Output of a DFT surrogate for materials that may not exist

Within ML-r2SCAN+rVV10, the (110) surface of Na5Ga3SbMoSe14 (space group C2221) is found to have a surface energy σ of 0.29 J/m^2.
Within ML-r2SCAN meta-GGA, a (0 1 0) slab of MgTa$_2$TeO$_8$ (space group Cc) is found to have a surface energy σ of 1.02 J/m^2.
A (11$\bar{2}$0) slab of Y$_3$ScO$_6$ (space group R$\bar{3}$) was studied in ML-r2SCAN+U+rVV10, where its surface energy σ equals 1.65 J/m^2.
The (110) surface of SrNi2Ga2 (space group Cmcm) was studied in ML-r2SCAN meta-GGA, where its surface energy σ equals 1.18 J/m^2.
The (1-10) surface of Cd23Sb2Se15S8 (space group P1) was studied in ML-r2SCAN meta-GGA, where its surface energy σ equals 0.35 J/m^2.
A (11$\bar{2}$2) slab of Hf$_5$TcSb$_3$ (space group P6$_3$/mcm) was studied in ML-r2SCAN meta-GGA, where its surface energy σ equals 1.18 J/m^2.
The (210) surface of Sc4CrCd3GaTe7 (space group F-43m) was studied in ML-r2SCAN meta-GGA, where its surface energy σ equals 0.43 J/m^2.
A (1 5 0) slab of AlGe$_4$ (space group Cmcm) was studied in ML-r2SCAN meta-GGA, where its surface energy σ equals 0.81 J/m^2.
Within ML-r2SCAN meta-GGA, a (10$\bar{1}$0) slab of Ge$_9$O (space group P$\bar{3}$m1) is found to have a surface energy σ of 1.07 J/m^2.
Within ML-r2SCAN meta-GGA, a (0001) slab of Ba$_6$Pt$_2$S (space group R$\bar{3}$) is found to have a surface energy σ of 0.29 J/m^2.
A (10$\bar{1}$0) slab of RbCdSb (space group P6$_3$/mmc) was studied in ML-r2SCAN+rVV10, where its surface energy σ equals 0.46 J/m^2.
A (0 0 1) slab of Ti$_6$VSnO (space group Pmn2$_1$) was studied in ML-r2SCAN meta-GGA, where its surface energy σ equals 1.91 J/m^2.